* Se28H18N4Te4S4 [P-1, no. 2]: ML-r2SCAN+rVV10 CBM effective mass 1.7 m_e
* Ba4TeS3 [Cmmm]: ML-r2SCAN+rVV10 CBM effective mass 0.4 m_e
* Ba3Sr2Mg5Cu5F30 [C2/m, no. 12]: ML-r²SCAN CBM effective mass 36 m_e
* Mg4Te3I2 [I-4m2, no. 119]: ML-r2SCAN+rVV10 CBM effective mass 0.3 m_e
* NbAgGeAs2O11 [P-1]: ML-r²SCAN CBM effective mass 3 m_e
* Ag2GeS2O [Cmmm, no. 65]: ML-r2SCAN+rVV10 CBM effective mass 0.25 m_e
* ErPuI6 [R-3]: ML-r2SCAN+rVV10 CBM effective mass 15 m_e
* YSc7Mn4Se8S7O [P-1, no. 2]: ML-r²SCAN CBM effective mass 1.9 m_e
* Na2LiCe3Se6 [C2/m, no. 12]: ML-r²SCAN CBM effective mass 9 m_e
* NiOS4 [P21/c, no. 14]: ML-r²SCAN CBM effective mass 2.1 m_e
* C3H7KN8O4 [P-1, no. 2]: ML-r2SCAN+rVV10 CBM effective mass 15 m_e
* Ba2PrAlO5 [P21]: ML-r2SCAN+rVV10 CBM effective mass 0.7 m_e
* Ag2GaBS4 [I-4, no. 82]: ML-r2SCAN, without spin-orbit coupling, over all directions CBM effective mass 0.23 m_e
* C28H32B2N8O2S4U [P-1]: ML-r2SCAN+rVV10 CBM effective mass 31 m_e
* CsPrF4 [Pnma, no. 62]: ML-r2SCAN+rVV10 CBM effective mass 0.8 m_e
* K2Ge2TaNbO10 [Pc, no. 7]: ML-r²SCAN CBM effective mass 2.2 m_e
* FeGa(AsO4)2 [C2, no. 5]: ML-r2SCAN+U CBM effective mass 24 m_e
* Ba2Zr2TaVCdO12 [Imm2, no. 44]: ML-r²SCAN CBM effective mass 2.2 m_e
* Mg9Be3Zn4S16 [P2/c]: ML-r²SCAN CBM effective mass 0.3 m_e
* BaHo2PdO5 [P4/mbm]: ML-r²SCAN CBM effective mass 5 m_e
* MgVGeO5 [Cc, no. 9]: ML-r2SCAN+U CBM effective mass 3 m_e
* YbMg4Zr6GaO19 [P3c1, no. 158]: ML-r²SCAN CBM effective mass 43 m_e
* NaMo2Cl7 [P2/c, no. 13]: ML-r2SCAN+U+rVV10 CBM effective mass 8 m_e
* SrCa3V8O24 [I4/mmm]: ML-r²SCAN CBM effective mass 4 m_e